Machine-learning estimates, not calculations

R-3m BaGeF6(11-20) on P63mc CdS(10-10) | estimated r2SCAN+rVV10 | work of separation 0.31 J m-2
α-Cr2O3 (01-12) with a cubic ScPtSb (110) overlayer | estimated r2SCAN+rVV10 | work of separation 1.62 J m-2
hexagonal Zr (10-10) with a rhombohedral Ni3Se2 (10-11) overlayer | estimated r2SCAN+rVV10 | work of separation 3.15 J m-2
cubic Pd3Sn (111) with a hexagonal NbB2 (0001) overlayer | estimated r2SCAN+rVV10 | work of separation 4.17 J m-2
CaFe2O4-type SrIn2O4 (001) with a tetragonal SnO2 (110) overlayer | estimated r2SCAN+rVV10 | work of separation 1.31 J m-2
Pm-3m YAg(111) on Pm-3m NdZn(100) | estimated r2SCAN+rVV10 | work of separation 2.36 J m-2
fcc Co (100) with an orthorhombic ZrGe2 (021) overlayer | estimated r2SCAN+rVV10 | work of separation 3.03 J m-2
P4/mmm TiAl(110) on Pnma PtGe(001) | estimated r2SCAN+rVV10 | work of separation 3.02 J m-2
tetragonal SnO2 (101) with an orthorhombic BaAg2 (121) overlayer | estimated r2SCAN+rVV10 (remark: this method failed a lab check: work of separation) | work of separation 1.96 J m-2
c-BN (100) with a tetragonal SrO2 (001) overlayer | estimated r2SCAN+rVV10 | work of separation 3.55 J m-2
Pb (111)–Ta-terminated tungsten carbide-structured TaN (10−12) interface | estimated r2SCAN+rVV10 (remark: this method has passed no lab check, and failed one on pairs that react) | work of separation 2.49 J m-2
cubic GaN (100) with a trigonal SnS2 (0001) overlayer | estimated r2SCAN+rVV10 | work of separation 1.95 J m-2
cubic BAs (110) with a rhombohedral RbNdS2 (10-11) overlayer | estimated r2SCAN+rVV10 | work of separation 0.44 J m-2
orthorhombic Ba2ZnSb2 (011) with a rhombohedral RbDyO2 (10-14) overlayer | estimated r2SCAN+rVV10 | work of separation 0.71 J m-2
rhombohedral KYS2 (0001) with a tetragonal Ga2Te5 (100) overlayer | estimated r2SCAN+rVV10 | work of separation 0.29 J m-2
Al (001)–MgB-terminated MgB2 (10−14) interface | estimated r2SCAN+rVV10 (remark: this method has passed no lab check, and failed one on pairs that react) | work of separation 1.97 J m-2
P63/mmc La(0001) on Pnma LaFeO3(110) | estimated r2SCAN+rVV10 (remark: this method failed a lab check: work of separation) | work of separation 2.26 J m-2
hexagonal GaS (0001) with a hexagonal K3Sb (10-10) overlayer | estimated r2SCAN+rVV10 | work of separation 0.29 J m-2
Ti(0001) on CaMoO4(001) (scheelite structure) | estimated r2SCAN+rVV10 (remark: this method failed a lab check: a work of adhesion's change between two substrates) | work of separation 3.2 J m-2
Fm-3m PtIn2(111) on R-3m SnSb2Te4(0001) | estimated r2SCAN+rVV10 (remark: this method failed a lab check: work of separation) | work of separation 0.63 J m-2
P6/mmm YGa2(11-20) on P4/mmm K2PtCl4(100) | estimated r2SCAN+rVV10 (remark: this method failed a lab check: work of separation) | work of separation 0.36 J m-2
CrB-type NiB (010) with a hexagonal WC (11-20) overlayer | estimated r2SCAN+rVV10 | work of separation 4.13 J m-2
tetragonal VNi3 (101) with an orthorhombic Ni2Ge (100) overlayer | estimated r2SCAN+rVV10 | work of separation 4.57 J m-2
orthorhombic SrZnO2 (101) with a tetragonal Ti5Si4 (001) overlayer | estimated r2SCAN+rVV10 (remark: this method failed a lab check: work of separation) | work of separation 2.41 J m-2
P6/mmm TaB2(10-12) on Fd-3m Ag2MoO4(110) | estimated r2SCAN+rVV10 (remark: this method failed a lab check: work of separation) | work of separation 2.78 J m-2
hexagonal CuS (0001) with an orthorhombic Cr3C2 (001) overlayer | estimated r2SCAN+rVV10 | work of separation 3.66 J m-2
cubic BaS (100) with a X1-La2SiO5 (100) overlayer | estimated r2SCAN+rVV10 | work of separation 0.65 J m-2
orthorhombic SrNbO3 (101) with a L12 VRh3 (100) overlayer | estimated r2SCAN+rVV10 | work of separation 2.8 J m-2
cubic NaCl (100) with an orthorhombic Ru5Si3 (100) overlayer | estimated r2SCAN+rVV10 (remark: this method failed a lab check: work of separation) | work of separation 0.63 J m-2
Cmcm Pd3S(111) on Fm-3m NaF(100) | estimated r2SCAN+rVV10 (remark: this method failed a lab check: work of separation) | work of separation 0.57 J m-2
Fm-3m Pt(100) on I4/mmm Y2BiO2(101) | estimated r2SCAN+rVV10 | work of separation 2.57 J m-2
Fm-3m Rh(100) on I4/mmm Ca4Bi2O(001) | estimated r2SCAN+rVV10 (remark: this method failed a lab check: work of separation) | work of separation 1.98 J m-2